Learned estimates of DFT results for materials that may not exist (not calculations)

Calculations on amorphous FeHfBaB (atomic ratio Fe:Hf:Ba:B = 62:15:5:18) with ML-DFT (r2SCAN) (remark: a learned potential made the glass) yield an energy of formation of 0.03 eV/atom.

With ML-r2SCAN+rVV10, we obtain for amorphous SnGeS (atomic ratio Sn:Ge:S = 53:19:28) (remark: a learned potential made the glass) an energy of formation of -0.05 eV/atom.

Calculations on amorphous Lu59Ta41 oxynitride with 13% N with ML-r2SCAN+rVV10 (remark: a learned potential made the glass) yield an energy of formation of -3.24 eV/atom.

Calculations on amorphous Ge26.2Ta6.1O67.7 with ML-r2SCAN+rVV10 (remark: a learned potential made the glass) yield an energy of formation of -2.00 eV/atom.

With ML-DFT (r2SCAN), we obtain for amorphous Mo69Ta20Co11 (remark: a learned potential made the glass) an energy of formation of 0.26 eV/atom.

With ML-r2SCAN+rVV10, we obtain for amorphous GeSiTeS (atomic ratio Ge:Si:Te:S = 33:21:33:13) (remark: a learned potential made the glass) an energy of formation of -0.01 eV/atom.

Calculations on amorphous Co45Mg28Zr27 oxide with ML-r2SCAN+rVV10 (remark: a learned potential made the glass) yield an energy of formation of -2.71 eV/atom.

With ML-DFT (r2SCAN), we obtain for amorphous NbSiB (atomic ratio Nb:Si:B = 5:55:40) (remark: a learned potential made the glass) an energy of formation of 0.23 eV/atom.

Calculations on amorphous Y18.1Al13.5Zr6.9O61.4 with ML-r2SCAN+rVV10 (remark: a learned potential made the glass) yield an energy of formation of -3.62 eV/atom.

Calculations on amorphous Co49P47Ga4 with ML-DFT (r2SCAN) (remark: a learned potential made the glass) yield an energy of formation of -0.28 eV/atom.

With ML-r2SCAN+rVV10, we obtain for amorphous P19.1Zn10.1Sn4.4O66.5 (remark: a learned potential made the glass) an energy of formation of -2.18 eV/atom.

Calculations on amorphous CaH (atomic ratio Ca:H = 69:31, 1.776 g/cm3) with ML-r2SCAN+rVV10 (remark: a learned potential made the glass) yield an energy of formation of -0.35 eV/atom.

Calculations on amorphous Si29.5Y12.1O21N37.4 with ML-r2SCAN+rVV10 (remark: a learned potential made the glass) yield an energy of formation of -1.98 eV/atom.

With ML-r2SCAN+rVV10, we obtain for amorphous GeSiTe (atomic ratio Ge:Si:Te = 18:15:67) (remark: a learned potential made the glass) an energy of formation of 0.05 eV/atom.

Calculations on amorphous AgBCH (atomic ratio Ag:B:C:H = 8:57:28:7, 2.050 g/cm3) with ML-r2SCAN+rVV10 (remark: a learned potential made the glass) yield an energy of formation of 0.30 eV/atom.

With ML-r2SCAN+rVV10, we obtain for amorphous Si26.7Ga4.9B3.1O65.3 (remark: a learned potential made the glass) an energy of formation of -2.79 eV/atom.

With ML-r2SCAN+rVV10, we obtain for amorphous Al43In25P21Sn11 oxide (remark: a learned potential made the glass) an energy of formation of -2.53 eV/atom.

Calculations on amorphous Ta66La17Hf17 oxide with ML-r2SCAN+rVV10 (remark: a learned potential made the glass) yield an energy of formation of -3.28 eV/atom.

Calculations on amorphous Ni68Pb19Bi13 oxide with ML-r2SCAN+rVV10 (remark: a learned potential made the glass) yield an energy of formation of -1.35 eV/atom.

With ML-r2SCAN+rVV10, we obtain for amorphous Zn27.5Ga13.1In2.3Si2.3O55 (remark: a learned potential made the glass) an energy of formation of -1.81 eV/atom.

Calculations on amorphous La70Si30 oxide with ML-r2SCAN+rVV10 (remark: a learned potential made the glass) yield an energy of formation of -3.56 eV/atom.

With ML-r2SCAN+rVV10, we obtain for amorphous FeBNH (atomic ratio Fe:B:N:H = 9:60:8:23, 1.759 g/cm3) (remark: a learned potential made the glass) an energy of formation of -0.04 eV/atom.

With ML-r2SCAN+rVV10, we obtain for amorphous InAsSe (atomic ratio In:As:Se = 4:35:61) (remark: a learned potential made the glass) an energy of formation of -0.08 eV/atom.

With ML-r2SCAN+rVV10, we obtain for amorphous Ta75Hf14Y7Lu4 oxide (remark: a learned potential made the glass) an energy of formation of -3.20 eV/atom.

With ML-r2SCAN+rVV10, we obtain for amorphous CoFeSiP (atomic ratio Co:Fe:Si:P = 25:19:29:27, 2.683 g/cm3) (remark: a learned potential made the glass) an energy of formation of -0.12 eV/atom.

Calculations on amorphous Cu57Zr30Au8Hf5 with ML-DFT (r2SCAN) (remark: a learned potential made the glass) yield an energy of formation of -0.13 eV/atom.

With ML-r2SCAN+rVV10, we obtain for amorphous In9S82Se9 (remark: a learned potential made the glass) an energy of formation of -0.03 eV/atom.

With ML-r2SCAN+rVV10, we obtain for amorphous Ta15.9Ti11.9Ga3.4O68.8 (remark: a learned potential made the glass) an energy of formation of -3.02 eV/atom.

Calculations on amorphous SiB2.429N1.333 (2.698 g/cm3) with ML-r2SCAN+rVV10 (remark: a learned potential made the glass) yield an energy of formation of -0.32 eV/atom.

With ML-r2SCAN+rVV10, we obtain for amorphous TiSiC (atomic ratio Ti:Si:C = 37:25:38, 2.527 g/cm3) (remark: a learned potential made the glass) an energy of formation of -0.26 eV/atom.

Calculations on amorphous Ge5Se47Te48 with ML-r2SCAN+rVV10 (remark: a learned potential made the glass) yield an energy of formation of 0.07 eV/atom.

Calculations on amorphous ZrCoNi (atomic ratio Zr:Co:Ni = 61:26:13) with ML-DFT (r2SCAN) (remark: a learned potential made the glass) yield an energy of formation of -0.12 eV/atom.